cadmium selenide (000-1) with a ruthenium overlayer was studied in ML-r2SCAN, where its specific interface energy γi equals 1.4 J m-2. amorphous Ag36Sb7S57 was studied in ML-r2SCAN+rVV10 (remark: a learned potential made the glass), where its energy of formation from the elements equals 0.0 eV per atom. Within ML-r2SCAN+rVV10, the (110) surface of YPt3 (Pm-3m) is found to have a specific surface energy of 2.2 J m-2. triclinic BiLaO6PbSr (P-1) was studied in ML-r2SCAN, where its electron effective mass equals 0.6 m₀. Within ML-r2SCAN+rVV10, amorphous 77.3ZrO2-19.6La2O3-3.1Y2O3 (mol%) (remark: a learned potential made the glass) is found to have a mass density (ρ) of 5.7 g cm⁻³. Within ML-r2SCAN+rVV10, a silicon disulfide (010) [Ibam]/Cu3AsS4(110) [Pmn21] stack (remark: this method failed a lab check) is found to have a separation work of 0.2 J m-2. triclinic AlNRuTa (P-1) was studied in ML-r2SCAN, where its intraband plasma frequency equals 3.7 eV. orthorhombic O4SSr5 (Aea2) was studied in ML-r2SCAN, quasi-harmonic to first order, where its average linear CTE at room temperature (r2SCAN) equals 13 ppm/K. Within ML-r2SCAN, Tb2InGe2 (P1) is found to have a K0 of 75 GPa. Within ML-r2SCAN+rVV10, monoclinic Ba2LaSb4ScTe12 (P21/c) (remark: without LO-TO splitting) is found to have a highest phonon wavenumber at q = 0 (without LO–TO splitting) of 207 cm-1. Within an ML model of the study of a defect (r2SCAN, against HSE06's band edges), Al at an interstitial site in aeschynite-type calcium metatantalate (remark: further charges may be stable) is found to have a formation energy of the defect with the Fermi level at mid-gap, under growth conditions that favour it of -2.7 eV. Within ML-r2SCAN+rVV10 with HSE06 band edges, a substitutional F impurity at the Te site in monoclinic CdRb2Se3SnTe (Cm) (in the growth that favours it most) (remark: further charges may be stable) is found to have a defect formation energy at mid-gap of 1.2 eV.